At the ML-r2SCAN meta-GGA level, Pt4Al3 (I4/mmm) shows a reflectivity (633 nm) of 60 %. At the ML-r2SCAN meta-GGA level, a Vac_N[0] center in Hf2La3Nb3N8 (#229) shows a change in net magnetic moment per vacancy of 0.00 μ_B.